Estimates for ideal, clean interfaces

Compound	Method	Remark	Work of separation [J/m²]
P6/mmm CoSn(10-10) on P63/mmc Lu(10-10)	ML-estimated r2SCAN+rVV10	-	3.43
C15 LuIr2(110)/cubic Cs2TeCl6(110) interface	ML-estimated r2SCAN+rVV10	this method failed a lab check: work of separation	1.65
cubic PdCu3(110)/rutile IrO2(100) interface	ML-estimated r2SCAN+rVV10	-	2.37
L12 Ni3Si(110)/trigonal Pr2O3(0001) interface	ML-estimated r2SCAN+rVV10	this method failed a lab check: work of separation	2.11
orthorhombic CaTiO3(010)/orthorhombic CoAsS(010) interface	ML-estimated r2SCAN+rVV10	-	0.82
tetragonal WB(001)/TiO2(100) [P4_2/mnm] interface	ML-estimated r2SCAN+rVV10	this method failed a lab check: work of separation	1.13
orthorhombic Sb2Se3(101)/trigonal CaCd2P2(10-11) interface	ML-estimated r2SCAN+rVV10	-	0.48
IrSi(011) covered by Ca(001)	ML-estimated r2SCAN+rVV10	this method has passed no lab check, and failed one on pairs that react	2.56
rhombohedral LiPb(01-12)/cubic Ta3Al2C(110) interface	ML-estimated r2SCAN+rVV10	-	1.98
orthorhombic ScAlO3(110)/β-TeO3(0001) interface	ML-estimated r2SCAN+rVV10	-	2.31
cubic PdCu3(111)/hexagonal HfB2(0001) interface	ML-estimated r2SCAN+rVV10	-	4.68
Pm-3m Ti3InN(111) on Fd-3m ZnGa2O4(111)	ML-estimated r2SCAN+rVV10	this method failed a lab check: work of separation	3.35
hexagonal Zn(0001)/tetragonal KN3(100) interface	ML-estimated r2SCAN+rVV10	this method failed a lab check: work of separation	0.38
Pm-3m Ba3SnO(111) on Pnma Co2Si(100)	ML-estimated r2SCAN+rVV10	-	2.53
hexagonal MnSb(10-10)/cubic Ir(110) interface	ML-estimated r2SCAN+rVV10	-	3.54
Pm-3m RbAu(110) on Pm-3m SrTiO3(110)	ML-estimated r2SCAN+rVV10	-	0.88
tetragonal AgAlS2(101)/rhombohedral Ba2NF(10-14) interface	ML-estimated r2SCAN+rVV10	-	1.05
Tl(0001) on NbB(010) (CrB structure)	ML-estimated r2SCAN+rVV10	this method has passed no lab check, and failed one on pairs that react	2.26
tetragonal VNi3(001)/δ-Ni2Si(001) interface	ML-estimated r2SCAN+rVV10	-	4.78
orthorhombic Si2CN4(100)/tetragonal Cu2ZnSiTe4(110) interface	ML-estimated r2SCAN+rVV10	-	0.81
Mo-ended Mo3Si(001) covered by TiN(001)	ML-estimated r2SCAN+rVV10	this method has passed no lab check, and failed one on pairs that react	2.37
WC-type ZrTe(10-10)/orthorhombic Ir3Si4(100) interface	ML-estimated r2SCAN+rVV10	-	1.1
fcc Cu(110)/rutile IrO2(110) interface	ML-estimated r2SCAN+rVV10	-	2.39
cubic NiAl(110)/fluorite-type DyH2(111) interface	ML-estimated r2SCAN+rVV10	-	1.92